a-W59P26B15 by ML-DFT-r2SCAN (remark: a learned potential made the glass; the modulus is about 15% above a fully relaxed glass's) -> E-modulus 224 GPa
a-ZrO2-TiO2-BaO (molar ratio 66:24:10) by ML-r²SCAN+rVV10 (remark: a learned potential made the glass) -> E-modulus 118 GPa